Estimates from a network trained on simulations for known or invented materials (not simulated directly)

We ran ML-DFT-r2SCAN on monoclinic NaAgAl2Te4 (space group Pc) and found that its tensile modulus is 29.9 GPa. When triclinic C10H4Br4N2 (space group P-1) is calculated with ML-r²SCAN+rVV10, the predicted volume deformation potential of the minimum direct band gap is 0.99 eV. We ran ML-DFT-r2SCAN on La3TiCu3Ir (space group Amm2) and found that its formation energy per atom including spin-orbit coupling is -0.29 eV/atom. When rhombohedral zinc fluorozirconate (space group R-3) (temp. 300 K) is calculated with ML-DFT-r2SCAN, the c-axis phonon thermal conductivity kph is 2.70 W/m·K.